Estimated by a model fitted to DFT

| Crystal | Method | Remark | Work per unit area to separate the interface into two free surfaces [J/m²] |
|---|---|---|---|
| cubic AgSbF6 (110) with a fcc Ni (110) overlayer | ML-estimated r²SCAN+rVV10 | this method failed a lab check: work of separation | 1.29 |
| hexagonal PdTe (10-10) with a hexagonal AuSn (10-11) overlayer | ML-estimated r²SCAN+rVV10 | - | 1.02 |
| tetragonal Cu2ZnGeSe4 (001) with a tetragonal K2MgH4 (001) overlayer | ML-estimated r²SCAN+rVV10 | - | 0.79 |
| orthorhombic Te2SO7 (010) with a rhombohedral NaScO2 (10-14) overlayer | ML-estimated r²SCAN+rVV10 | - | 0.26 |
| cubic SrTl (110) with a hexagonal MoN (11-20) overlayer | ML-estimated r²SCAN+rVV10 | - | 2.02 |
| rock-salt HgPo (110) with a tetragonal NbAs (001) overlayer | ML-estimated r²SCAN+rVV10 | - | 2.62 |
| Fm-3m ScSe(100) on P63mc PbI2(0001) [4H polytype] | ML-estimated r²SCAN+rVV10 | this method failed a lab check: work of separation | 0.36 |
| tetragonal InBi (001) with a hcp Tl (10-10) overlayer | ML-estimated r²SCAN+rVV10 | - | 0.6 |
| orthorhombic Ru5Si3 (010) with a hexagonal Be (0001) overlayer | ML-estimated r²SCAN+rVV10 | - | 3.82 |
| rhombohedral RbLuSe2 (0001) with a fluorite-type HgF2 (111) overlayer | ML-estimated r²SCAN+rVV10 | - | 0.8 |
| tetragonal Fe2B (001) with a cubic ZrB12 (110) overlayer | ML-estimated r²SCAN+rVV10 | - | 4.73 |
| Cmc21 MoP2(010) on Cmc21 Al4CO4(110) | ML-estimated r²SCAN+rVV10 | this method failed a lab check: work of separation | 0.92 |
| cubic ZrN (100) with a monoclinic Nb2Se (100) overlayer | ML-estimated r²SCAN+rVV10 | - | 2 |
| rhombohedral NaHoS2 (10-14) with a bcc W (100) overlayer | ML-estimated r²SCAN+rVV10 | this method failed a lab check: work of separation | 1.76 |
| trigonal CaI2 (0001) with an orthorhombic Fe3C (010) overlayer | ML-estimated r²SCAN+rVV10 | this method failed a lab check: work of separation | 0.08 |
| bcc V (110) with a hexagonal Y5Ge3 (0001) overlayer | ML-estimated r²SCAN+rVV10 | - | 2.96 |
| P42/mnm RuO2(100) on P4mm BaTiO3(100) | ML-estimated r²SCAN+rVV10 | this method failed a lab check: work of separation | 0.95 |
| antiperovskite Ti3InN (111) with a cubic Pd3Sn (111) overlayer | ML-estimated r²SCAN+rVV10 | - | 3.87 |
| C15 HfMo2 (110) with a fcc Au (111) overlayer | ML-estimated r²SCAN+rVV10 | - | 4.15 |
| cubic YH2 (111) with a trigonal Ta2C (01-11) overlayer | ML-estimated r²SCAN+rVV10 | - | 2.13 |
| Pm-3n V3Ge(110) on Pnma Cr3C2(100) | ML-estimated r²SCAN+rVV10 | - | 6.22 |
| cubic Lu2Ti2O7 (110) with a CaFe2O4-type SrY2O4 (001) overlayer | ML-estimated r²SCAN+rVV10 | - | 1.5 |
| cubic La (100) with a C15 ZrW2 (110) overlayer | ML-estimated r²SCAN+rVV10 | - | 3.23 |
| monoclinic MnPS3 (001) with a bcc W (110) overlayer | ML-estimated r²SCAN+rVV10 | this method failed a lab check: work of separation | 1.94 |